Properties predicted by machine learning for materials that may not exist (not simulated directly)

We ran ML-r2SCAN with HSE06 band edges on interstitial H in AlGeP [P3m1] (in the growth that favours it most) (remark: further charges may be stable) and found that its formation energy with Fermi level in mid gap is 1.68 eV.